Machine-learning estimates, not calculations

{"formula": "I4_1md NbAs(001) with an I4/mcm W5Si3(100) overlayer", "xc": "ML-predicted r2SCAN+rVV10", "work of separation [J/m²]": 4.37}
{"formula": "Fm-3m Pt(100) with a Pm-3m MgAg(100) overlayer", "xc": "ML-predicted r2SCAN+rVV10", "work of separation [J/m²]": 4.02}
{"formula": "P-31c Ti3O(0001) with a P6/mmm AlB2(0001) overlayer", "xc": "ML-predicted r2SCAN+rVV10", "work of separation [J/m²]": 7.16}
{"formula": "P-3m1 Ti2O(10-10) on R-3m Th3N4(01-15)", "xc": "ML-predicted r2SCAN+rVV10", "remark": "this method failed a lab check: work of separation", "work of separation [J/m²]": 2.23}
{"formula": "P-3m1 SrMg2N2(0001) with a Cmcm CaSO4(100) overlayer", "xc": "ML-predicted r2SCAN+rVV10", "work of separation [J/m²]": 0.68}
{"formula": "R-3m CdCl2(0001) with a R-3 MgPSe3(0001) overlayer", "xc": "ML-predicted r2SCAN+rVV10", "work of separation [J/m²]": 0.21}
{"formula": "C2/m CuAl(001) with an Im-3m Cr(111) overlayer", "xc": "ML-predicted r2SCAN+rVV10", "work of separation [J/m²]": 3.28}
{"formula": "R-3m TlBiS2(0001) with a P6_3/mcm Zr5Si3(0001) overlayer", "xc": "ML-predicted r2SCAN+rVV10", "remark": "this method failed a lab check: work of separation", "work of separation [J/m²]": 1.49}
{"formula": "P-3m1 PtSe2(0001) on P-3m1 SrMg2As2(0001)", "xc": "ML-predicted r2SCAN+rVV10", "remark": "this method failed a lab check: work of separation", "work of separation [J/m²]": 0.53}
{"formula": "P-6m2 InSe(0001) with a Pnma SrY2O4(001) overlayer", "xc": "ML-predicted r2SCAN+rVV10", "work of separation [J/m²]": 0.42}
{"formula": "Ca(001) on top of ZrO2(001) (baddeleyite type)", "xc": "ML-predicted r2SCAN+rVV10", "remark": "this method failed a lab check: a work of adhesion's change between two substrates", "work of separation [J/m²]": 1.67}
{"formula": "Pnma TiSi(001) with a Fm-3m Co(110) overlayer", "xc": "ML-predicted r2SCAN+rVV10", "work of separation [J/m²]": 3.36}
{"formula": "I4/m Nb5Te4(100) with a Fm-3m NiSi2(110) overlayer", "xc": "ML-predicted r2SCAN+rVV10", "work of separation [J/m²]": 0.55}
{"formula": "C2/m BaBiO3(111) with a Pm-3m CoGa(110) overlayer", "xc": "ML-predicted r2SCAN+rVV10", "remark": "this method failed a lab check: work of separation", "work of separation [J/m²]": 1.95}
{"formula": "P63/mmc ScTe(10-13) on Im-3m Fe(111)", "xc": "ML-predicted r2SCAN+rVV10", "work of separation [J/m²]": 3.06}
{"formula": "Cr(110) on top of MnP-type PdSi(011)", "xc": "ML-predicted r2SCAN+rVV10", "remark": "this method has passed no lab check, and failed one on pairs that react", "work of separation [J/m²]": 3.28}